# Approximate values from a learned model for possibly hypothetical materials (not calculations)

ML-r2SCAN predicts that SrK4Se3O9 in Ama2 has a distance to the next valence band of 0.01 eV.

ML-r²SCAN+rVV10 gives FeBi2S4Br in C2/m a distance to the next valence band of 0.14 eV.

ML-r2SCAN gives cesium magnesium beryllium chloride (Cs2MgBe2Cl8) in R-3m a distance to the next valence band of 0.00 eV.

ML-r²SCAN+rVV10 predicts that yttrium lanthanum sulfide (Y2La4S9) in C2/m has a distance to the next valence band of 0.11 eV.

ML-r²SCAN+rVV10 gives C16H15CsO3S2 in P-1 a distance to the next valence band of 0.06 eV.

ML-r²SCAN+U gives tantalum niobium cobalt oxide (TaNbCo2O8) in Cc a distance to the next valence band of 0.06 eV.

ML-r2SCAN predicts that CuAlS2O8 in C2/m has a distance to the next valence band of 0.26 eV.

ML-r2SCAN gives CeAsO4F in Pnma a distance to the next valence band of 0.00 eV.